formula & space group & functional & elastic tensor component C$_{66}$ [GPa] \\
\hline
Ba2Au6GeSb & C2/m & ML-DFT-r2SCAN & 13.5 \\
Ba$_{2}$ScNiCu$_{2}$In$_{3}$ & Amm2, orthorhombic & ML-DFT-r2SCAN & 31.7 \\